Learned estimates of DFT results for possibly hypothetical materials.

[ML-r2SCAN with HSE06's shift] glassy (Al2O3)0.515(HfO2)0.455(TiO2)0.03 (remark: a learned potential made the glass; this method failed a lab check): estimated Tauc gap = 4.79 eV
[ML-r2SCAN] Ir6CuIn5 (Immm): E_form = -0.11 eV/atom
[ML-r2SCAN] rhombohedral La3 Mg1 Pd8 (R3m): bulk modulus B0 = 112 GPa
[ML-HSE06] monoclinic B5 Na1 O9 Pb1 (P21/c), Si_B (remark: further charges may be stable): transition level ε(+/0) measured from the VBM = 4.36 eV
[ML-r2SCAN] tetragonal Ba8 La3 O24 Sc1 Ta4 (P4/mmm), neutral V_O, μ_O at the O-rich limit: E_form = 6.33 eV
[ML-r2SCAN] cubic In1 Re6 Sb1 (Pm-3): shear modulus of elasticity = 95 GPa
[ML-r2SCAN] tetragonal Bi1 Gd5 Ni2 (I4/mcm): intraband plasma frequency = 2.04 eV
[ML-r2SCAN] orthorhombic Cu1 Mo7 Ti24 (Ima2), neutral V_Mo, μ_Mo at the Mo-rich limit: E_form = 2.53 eV
[ML-r2SCAN] AlGaSb2 (110)–VPd3 interface: areal energy density of the interface = -0.30 J m⁻²
[ML-r2SCAN+rVV10 with HSE06 band edges] trigonal Ga2 S3 (P321), Ga_S (remark: further charges may be stable): transition level ε(+/0) measured from the VBM = 1.61 eV
[ML-r2SCAN with HSE06 band edges] Ga2AsSb (001)–Ta3B4 interface (remark: this method failed a lab check): barrier height ΦBn = 0.15 eV
[ML-r2SCAN] orthorhombic Ge1 Ni8 Si12 Zn3 (Imm2): bulk modulus B0 = 157 GPa